Surrogate-model predictions

[ML-predicted r²SCAN+rVV10] monoclinic Zn2V2O7(110) covered by rhombohedral CsGeI3(11-20): ideal work of separation (W_sep) = 0.3 J/m2
[ML-predicted r²SCAN+rVV10] AlB2-type ThNi2(0001) covered by cubic Pd3Sn(111): ideal work of separation (W_sep) = 3.3 J/m2
[ML-predicted r²SCAN+rVV10] tetragonal Zr5Te4(110) covered by cubic ZrMo2(100): ideal work of separation (W_sep) = 2.15 J/m2
[ML-predicted r²SCAN+rVV10] rhombohedral InF3(01-12) covered by β-K2SO4(100): ideal work of separation (W_sep) = 0.55 J/m2
[ML-predicted r²SCAN+rVV10] Cd(0001) on top of AlN(11−20) (remark: this method failed its lab check): separation work = 0.85 J/m2
[ML-predicted r²SCAN+rVV10] P63/mmc WB2(0001) on F-43m ZnS(110) (remark: this method failed a lab check: work of separation): ideal work of separation (W_sep) = 2.71 J/m2
[ML-predicted r²SCAN+rVV10] orthorhombic Cu2SnTe3(101) covered by tetragonal WSi2(110): ideal work of separation (W_sep) = 1.69 J/m2
[ML-predicted r²SCAN+rVV10] scheelite-type ZrGeO4(103) covered by orthorhombic NbB(111) (remark: this method failed a lab check: work of separation): ideal work of separation (W_sep) = 2.83 J/m2
[ML-predicted r²SCAN+rVV10] trigonal CaI2(0001) covered by cubic K2Se(111): ideal work of separation (W_sep) = 0.15 J/m2
[ML-predicted r²SCAN+rVV10] fcc Pd(111) covered by WC-type ZrTe(10-10): ideal work of separation (W_sep) = 2.04 J/m2
[ML-predicted r²SCAN+rVV10] cubic LiBr(100) covered by rhombohedral Sr3P2O8(0001): ideal work of separation (W_sep) = 0.33 J/m2
[ML-predicted r²SCAN+rVV10] chalcopyrite MgGeP2(001) covered by cubic TiN(100) (remark: this method failed a lab check: work of separation): ideal work of separation (W_sep) = 1.13 J/m2
[ML-predicted r²SCAN+rVV10] Fe(110) on top of KTaO3(110) (remark: this method failed a lab check: a work of adhesion's change between two substrates): separation work = 1.24 J/m2
[ML-predicted r²SCAN+rVV10] tetragonal Sn(100) covered by cubic Cu3Au(100): ideal work of separation (W_sep) = 2.22 J/m2
[ML-predicted r²SCAN+rVV10] α-CdP2(100) covered by hexagonal WC(11-20) (remark: this method failed a lab check: work of separation): ideal work of separation (W_sep) = 2.2 J/m2
[ML-predicted r²SCAN+rVV10] perovskite PrScO3(100) covered by orthorhombic PtO2(010): ideal work of separation (W_sep) = 2.79 J/m2
[ML-predicted r²SCAN+rVV10] monoclinic SrGa4O7(110) covered by hexagonal LaCu2(10-11) (remark: this method failed a lab check: work of separation): ideal work of separation (W_sep) = 2.12 J/m2
[ML-predicted r²SCAN+rVV10] orthorhombic CuTe(001) covered by tetragonal Hf2Si(101): ideal work of separation (W_sep) = 1.51 J/m2
[ML-predicted r²SCAN+rVV10] hexagonal VB2(10-12) covered by hexagonal YCu5(0001): ideal work of separation (W_sep) = 3.48 J/m2
[ML-predicted r²SCAN+rVV10] monoclinic NbAs2(20-1) covered by rhombohedral Bi3Se4(0001): ideal work of separation (W_sep) = 0.74 J/m2
[ML-predicted r²SCAN+rVV10] P-6m2 WC(10-10) on Pnma BaCeO3(010) (remark: this method failed a lab check: work of separation): ideal work of separation (W_sep) = 1.52 J/m2
[ML-predicted r²SCAN+rVV10] monoclinic HfSe3(10-1) covered by rhombohedral Bi2Te2Se(0001): ideal work of separation (W_sep) = 0.27 J/m2
[ML-predicted r²SCAN+rVV10] hexagonal AlB2(10-11) covered by marcasite-type CuSe2(101): ideal work of separation (W_sep) = 1.45 J/m2
[ML-predicted r²SCAN+rVV10] cubic ScS(100) covered by tetragonal Nb5Se4(110): ideal work of separation (W_sep) = 0.67 J/m2
[ML-predicted r²SCAN+rVV10] cubic Ca3BiN(100) covered by cubic SiC2N4(100): ideal work of separation (W_sep) = 1.02 J/m2
[ML-predicted r²SCAN+rVV10] CrB-type NiB(110) covered by D03 Fe3Al(100): ideal work of separation (W_sep) = 4.65 J/m2
[ML-predicted r²SCAN+rVV10] Pt3Sn(111) on B-ended TaB2(0001) (aluminium diboride structure) (remark: this method has passed no lab check, and failed one on pairs that react): separation work = 2.67 J/m2
[ML-predicted r²SCAN+rVV10] rhombohedral RbSmO2(10-14) covered by cubic LaRu2(110) (remark: this method failed a lab check: work of separation): ideal work of separation (W_sep) = 1.39 J/m2
[ML-predicted r²SCAN+rVV10] Fm-3m HfN(100) on P21/c Ba2TiO4(001) (remark: this method failed a lab check: work of separation): ideal work of separation (W_sep) = 1.18 J/m2
[ML-predicted r²SCAN+rVV10] cubic YPo(100) covered by cubic YIr2(111): ideal work of separation (W_sep) = 1.69 J/m2
[ML-predicted r²SCAN+rVV10] Ba(110) on top of ZnF2(110) (remark: this method failed a lab check: a work of adhesion's change between two substrates): separation work = 2.3 J/m2
[ML-predicted r²SCAN+rVV10] D03 Fe3Al(100) covered by cubic VN(100): ideal work of separation (W_sep) = 4.88 J/m2